Output of a DFT surrogate for possibly hypothetical materials

At the ML-r2SCAN with HSE06 band edges level, Ta₂Co on an In₂AsP(110) substrate (remark: this method failed a lab check) shows an electron barrier of -0.1 eV.

According to ML-r2SCAN with HSE06 band edges, NbC on a ZnTe(001) substrate (remark: this method failed a lab check) has an electron barrier of 1.1 eV.

At the ML-r2SCAN with HSE06 band edges level, Mg₃La on a 4H-SiC(0001) substrate (remark: this method failed a lab check) shows an electron barrier of 1.1 eV.

According to ML-r2SCAN with HSE06 band edges, SrVO₃ on a 3C-SiC(110) substrate (remark: this method failed a lab check) has an electron barrier of 0.7 eV.

According to ML-r2SCAN with HSE06 band edges, Pt2Te3 on 3C-SiC(110) (remark: this method failed a lab check) has an electron barrier of 0.6 eV.

According to ML-r2SCAN with HSE06 band edges, Er₅Si₃ on a Si(110) substrate (remark: this method failed a lab check; 4f levels left out) has an electron barrier of 0.4 eV.

According to ML-r2SCAN with HSE06 band edges, Nb3Te on 4H-SiC(000-1) (remark: this method failed a lab check) has an electron barrier of 1.4 eV.

According to ML-r2SCAN with HSE06 band edges, Zr2Si on ZnO(10-10) (remark: this method failed a lab check) has an electron barrier of -0.2 eV.

At the ML-r2SCAN with HSE06 band edges level, Ta₂C on a c-BN(001) substrate (remark: this method failed a lab check) shows an electron barrier of 2.8 eV.

According to ML-r2SCAN with HSE06 band edges, PdSb on a Si(001) substrate, with segregated As (remark: this method failed a lab check) has an electron barrier of 0.4 eV.

At the ML-r2SCAN with HSE06 band edges level, Mg2Au on GaN(0001) (remark: this method failed a lab check) shows an electron barrier of 1.1 eV.

According to ML-r2SCAN with HSE06 band edges, YSb on a ZnO(000-1) substrate (remark: this method failed a lab check) has an electron barrier of 0.3 eV.

According to ML-r2SCAN with HSE06 band edges, Y₂Au on a 3C-SiC(001) substrate (remark: this method failed a lab check) has an electron barrier of 0.4 eV.

According to ML-r2SCAN with HSE06 band edges, Pt₂Ga₃ on an InGaP₂(110) substrate (remark: this method failed a lab check) has an electron barrier of 1.0 eV.

According to ML-r2SCAN with HSE06 band edges, LaPt2 on O-terminated diamond(001) (remark: this method failed a lab check) has an electron barrier of 4.1 eV.

At the ML-r2SCAN with HSE06 band edges level, VPt on an AlAs(110) substrate (remark: this method failed a lab check) shows an electron barrier of 0.9 eV.